According to ML-r²SCAN with HSE06 band edges, a Sb atom occupying a Ge lattice site in Ge2 Si1 (P4$_{3}$2$_{1}$2) (remark: further charges may be stable) has a (+/0) defect level above the top of the valence band of 1.16 eV.